Estimates, from a fitted model

For each compound: ML-estimated thermal conductivity [W/(m K)]; ML-estimated bulk modulus [GPa]
Ta0.8Ti0.2S2 4.55, 59
Se₀.₉₇O₀.₀₃ 1.12, 14
NbGaSe₄ 1.75, 33
Cs₂.₇Li₀.₃VO₄ (Pmn2₁, #31) 0.86, 31
Sr₃BSb₃ 1.42, 34
ZnGeSb₂ 7.4, 57
CaH₄O₃ (Pmc2₁, #26) 4.98, 35
BaCr₁.₉Co₀.₁As₂ 6.7, 58
K₆ZnSiP₄ 1.13, 24
Dy3GeInS7 0.87, 68
CdPd₂Se₃ 1.55, 72
I-42m Ag2BeSnTe4 1.15, 43
RbTm(MoO₄)₂ 2.30, 46
PCl5 1.23, 7.5
RbScTi₂O₆ (R3̄c, #167) 2.26, 110
In₂S₅ 1.37, 27
NaLu(MoO₄)₂ 2.81, 90
CeBaSeO 1.37, 58
Zn₃Si₂Te₆ 2.13, 32
MgZn₂As₂ 2.41, 62
KNa₀.₀₄Li₀.₉₆S 2.53, 30
Cs₂Sr₆Sb₄Se₃O₂₆ 1.22, 71
BeGeAs₂ (I4̄2d, #122) 36.2, 78
Cd2Si 7.4, 63